Estimated by a model fitted to DFT

Rh(111) on a Ta-ended tungsten carbide-type TaN(101̄2) substrate / surrogate r2SCAN+rVV10 (remark: this method has passed no lab check, and failed one on pairs that react) / work of separation 5.22 J/m²
BiVO₄(010) (C2/c) with a BiOF(001) (P4/nmm) overlayer / surrogate r2SCAN+rVV10 / work of separation 0.66 J/m²
KCl(100) (Fm3̄m) with a Sr₃SiO(010) (Pnma) overlayer / surrogate r2SCAN+rVV10 / work of separation 0.36 J/m²
BaTiF₆(101̄0) (R3̄m) with a Mo(111) (Im3̄m) overlayer / surrogate r2SCAN+rVV10 (remark: this method failed a lab check: work of separation) / work of separation 0.74 J/m²
P42/n Zr3Ge(100) on Fd-3m ZrMo2(100) / surrogate r2SCAN+rVV10 / work of separation 4.2 J/m²
ThNi₂(101̄1) (P6/mmm) with a Cr(100) (Im3̄m) overlayer / surrogate r2SCAN+rVV10 / work of separation 2.98 J/m²
SnSe(100) (Pnma) with a MnGa(001) (P4/mmm) overlayer / surrogate r2SCAN+rVV10 (remark: this method failed a lab check: work of separation) / work of separation 1.56 J/m²
PtSi(100) (Pnma) with an Al(110) (Fm3̄m) overlayer / surrogate r2SCAN+rVV10 / work of separation 2.67 J/m²